{"formula": "cerium hafnium oxide (CeHf3O8)", "sg": "#2", "case": "Fe substitutional on Ce", "xc": "ML-DD-RSH-CAM", "remark": "further charges may be stable", "acceptor ionization energy (0/−) [eV]": 1.5}
{"formula": "HfPdSn(100) deposited on SnO2(101), fit 2", "xc": "ML-r2SCAN+rVV10 with HSE06 band edges", "band offset VBM(HfPdSn) − VBM(SnO2) [eV]": 2.9}
{"formula": "monoclinic Zn3TeS2", "sg": "No. 9", "case": "substitutional fluorine impurity at the sulfur site (F_{S}), Δμ at the growth limit of lowest defect ΔHf", "xc": "ML-r2SCAN with HSE06 band edges", "remark": "further charges may be stable", "midgap formation energy [eV]": 1.2}
{"formula": "monoclinic Mn3Cu8", "sg": "No. 12", "xc": "ML-DFT (r2SCAN)", "plasma frequency [eV]": 5.2}
{"formula": "crystalline Sn3AlN4/HfSiO4 interface", "xc": "ML-DFT (r2SCAN)", "remark": "a learned potential made the glass", "unrelaxed W_sep [J m-2]": 1.0}
{"formula": "Pnma SnSe(100) on Fd-3m C(110), fit 3", "xc": "ML-r2SCAN+rVV10", "remark": "this method failed a lab check", "work of separation [J m-2]": 1.4}
{"formula": "amorphous C44H30N15Zn11 (density 1.940 g/cm³)", "xc": "ML-r2SCAN+rVV10", "remark": "a learned potential made the glass", "Young's modulus [GPa]": 103}
{"formula": "Zr(0001)/tetragonal GeO2(100) interface", "xc": "ML-r2SCAN+rVV10 with HSE06 band edges", "remark": "this method failed a lab check", "n-SBH [eV]": -0.2}
{"formula": "orthorhombic Cs5SiP3 (101)", "sg": "No. 62", "case": "from the bulk band edges", "xc": "ML-r2SCAN+rVV10", "IP [eV]": 2.0}
{"formula": "rhombohedral Be4LiP3", "sg": "No. 166", "xc": "ML-r2SCAN+D4", "bulk modulus B [GPa]": 77}
{"formula": "monoclinic SnScAlO5", "sg": "No. 14", "xc": "ML-DFT (r2SCAN)", "heat of formation [eV atom⁻¹]": -2.9}
{"formula": "interface between Zr3In and GaSb(100)", "xc": "ML-DFT (r2SCAN)", "interfacial energy γ [J m-2]": 0.0}